{"compound": "WSbP", "space_group": "C2/m", "system": "(20-1) slab", "method": "ML-DFT-r2SCAN", "workfunction [eV]": 4.76}